Approximate values from a learned model (not first-principles results).

formula	symmetry	case	method	result
AgTlS2	I-42d	-	ML-r²SCAN	distance to the next conduction band 2.29 eV
KCu14Ag3	P-3m1, No. 164	-	ML-r²SCAN	states at the Fermi level 0.302 per eV per atom
Na2Ti3S7	P21/m, No. 11	at 300 kelvin	ML-r²SCAN	heat capacity weighted anharmonic linewidth percent of frequency 7.54
Mg2GaGe	Amm2, No. 38	-	ML-r²SCAN	resistivity times mean free path 21.8 ×10⁻¹⁶ Ω m²
Li2CuGaO4	P2/m, No. 10	-	ML-r2SCAN+U	hole density of states mass 3.55 m_e
Mn2Bi2O7	Fd-3m	-	ML-r2SCAN+U	electron density of states mass 1.33 m_e
Sr2Nd2ZrMnO8	Amm2, No. 38	-	ML-r2SCAN+U	electron mass (along c) 0.91 m_e
Sr3GdInS6	R-3c, No. 167	-	ML-r2SCAN+rVV10	predicted gap slope with log volume -2.53 eV
TeTiTa2O10	Fddd, No. 70	at 300 kelvin	ML-r²SCAN	frequency below which heat is carried (90%) 206 cm-1
P42/mnm FeGa3(001) on Fm-3m MgS(100)	-	-	ML-r2SCAN+rVV10	interface dipole 0.82 eV
VIr4Cr3	Pbcn, No. 60	-	ML-r²SCAN	interband ε2 (1.5 eV) 41.7
YMnBa5	P4/mmm, No. 123	-	ML-r²SCAN	net magnetic moment 0.002 μB/atom
ScNbFe4B2Ru5	C2/m, No. 12	-	ML-r²SCAN	density 8.94 g/cm³
Na6Si5Ge2B19	P-1, No. 2	-	ML-r²SCAN	widest phonon gap 55 cm-1
TiSn2MoO6F2	Cc, No. 9	-	ML-r2SCAN+rVV10 and r2SCAN	size of hydrostatic d 27.56 pC/N
Ba2CaZnPbO6	R-3c, No. 167	-	ML-r²SCAN	Debye temperature of the mean phonon frequency 480 K